Output of a DFT surrogate for real and hypothetical materials (not first-principles results).

Within ML-HSE, B4SeS3 [P63/mmc, No. 194] is found to have a predicted band gap of 2.7 eV.

cubic HfN (100)/orthorhombic GaO2H (100) was studied in ML-r2SCAN+rVV10 (remark: this method failed a lab check), where its work of separation equals 1.7 J/m².

Within ML-r2SCAN+rVV10, Ba2OS [Pmmn] is found to have a predicted band gap of 2.4 eV.

Within ML-r2SCAN with hybrid band edges, amorphous Zr0.9Ca0.1O1.9 on GaN (remark: a learned potential made the glass; this method failed a lab check) is found to have an electron barrier of 1.4 eV.

Pt3Cu8As [Pm-3m, No. 221] was studied in ML-r²SCAN, where its formation energy equals -0.1 eV per atom.

Within ML-r2SCAN+rVV10, the (10-15) surface of Na2La5In2Te6 [P-3m1] is found to have a surface energy of 0.6 J/m².

PbNb2O6 [Pbcn, No. 60] was studied in ML-HSE, where its static dielectric constant equals 38.

Within ML-HSE06+SOC, the Zn0.125Cd0.875Se–ZnTe heterointerface on a (001) Zn0.25Cd0.75Se substrate (remark: this method failed a lab check) is found to have an electron barrier from the first layer into the second of 1.4 eV.

the (101) As2Te3 surface [Pnma, No. 62] (from the bulk band edges) was studied in ML-HSE, where its ionization energy equals 5.1 eV.

Within ML-r²SCAN, a Ca contact on InAs (110) is found to have an interface energy of -3.5 J/m².

Mg2Mo3Sc [C2/m] was studied in ML-r²SCAN, where its shear modulus equals 49 GPa.

NaCoVO4 [P-1] was studied in ML-HSE, where its predicted band gap equals 3.6 eV.